Machine-learning estimates for materials that may not exist

[ML-r²SCAN] FrNaTaReO6 [R-3m, no. 166]: crystal density = 8.3 g/cm³
[ML-HSE] CsRbLa2S4 [P-6m2, no. 187]: estimated band-gap energy (incl. SOC) = 3.3 eV
[ML-r²SCAN] MgHfZr4 [P2_1/m, no. 11]: CIELAB lightness L* = 81
[ML-r²SCAN] Sc2Ni5AlB2 [P4/mbm, no. 127]: logarithmic derivative of the magnetic moment with respect to volume = 4.7